A fitted model's guesses for possibly hypothetical materials (not simulated directly):

| formula | space group | functional | largest atomic moment [μB] |
|---|---|---|---|
| Sr2VMoPt6 | Fm-3m | ML-DFT-r2SCAN | 1.69 |
| In12Pt11Co | Fmmm, orthorhombic | ML-DFT-r2SCAN | 1.82 |